amorphous La77Ge23 oxynitride with 34% N | ML-DFT (r2SCAN) (remark: a learned potential made the glass) | predicted gap with tail states 2.61 eV
lithium aluminum disulfide (LiAlS$_2$) in I-42d, temperature: 300 | ML-DFT (r2SCAN) | mean κ$_{lat}$ at 300 K with no phonon–isotope scattering (r2SCAN phonon BTE) 20.1 W/(m·K)